1. orthorhombic Zn<sub>2</sub>SnO<sub>4</sub>(100) [spinel (110)]/cubic Cu<sub>3</sub>NbS<sub>4</sub>(110) heterojunction: ML-r2SCAN+rVV10 with HSE06 band edges valence offset (film less substrate) -1.42 eV
2. P63/mmc CuScO2(10-10) on Fm-3m Rb2TeCl6(111): ML-r2SCAN+rVV10 with HSE06 band edges valence offset (film less substrate) 1.49 eV
3. rhombohedral SrCN<sub>2</sub>(01-12)/monoclinic ScNbO<sub>4</sub>(010) heterojunction: ML-r2SCAN+rVV10 with HSE06 band edges valence offset (film less substrate) 1.58 eV
4. I-42d CdSnP2(101) on F-43m BeSe(100): ML-r2SCAN+rVV10 with HSE06 band edges valence offset (film less substrate) 0.51 eV
5. tetragonal Si<sub>3</sub>Ge(210) [diamond structure (310)]/cubic ZrOS(110) heterojunction, lattice match 2: ML-r2SCAN+rVV10 with HSE06 band edges valence offset (film less substrate) 2.39 eV
6. B3 BeTe(111)B/hexagonal ZnO(11-20) heterojunction, lattice match 2: ML-r2SCAN+rVV10 with HSE06 band edges valence offset (film less substrate) 1.81 eV
7. tetragonal InGaSb<sub>2</sub>(100) [zincblende (110)]/orthorhombic AlGaN<sub>2</sub>(100) [wurtzite (11-20)] heterojunction, lattice match 2: ML-r2SCAN+rVV10 with HSE06 band edges valence offset (film less substrate) 2.29 eV
8. cubic perovskite RbCaF<sub>3</sub>(100)/monoclinic HfO<sub>2</sub>(10-1) heterojunction: ML-r2SCAN+rVV10 with HSE06 band edges valence offset (film less substrate) -2.99 eV